Estimates, from a fitted model

Table. ML-estimated lattice constant [ångströms].
O2 Sr1 V1 (R-3m, #166) | 3.584
BSeZr2 (P63/mmc) | 3.515
Ge2 S5 Sr1 (Fd-3m, #227) | 9.76
In1 Pd4 Tm1 (F-43m, #216) | 7.32
Li1 Pr1 Sn1 (P63mc, #186) | 5.148
Co1 Mg2 Se6 (Fm-3m, #225) | 7.48
Ga3 Pd2 Pr1 (P6/mmm, #191) | 5.210
Hf11 Os4 (Fm-3m, #225) | 8.30
PbS0.08O0.92 (Fm-3m, #225) | 8.26
CaSnNi5 (R-3m) | 5.422
CaMg3SnP4 (I41/a) | 7.28
La1 Na1 Sb1 (F-43m, #216) | 5.552
Hf6Pd1.2Al5.8 (R-3m, #166) | 5.972
Au0.19Pd0.81Te2 (P-3m1, #164) | 4.100
Li1.94K0.06TePO11 (P63) | 7.58
Co1 Zn1 (Pm-3m, #221) | 2.809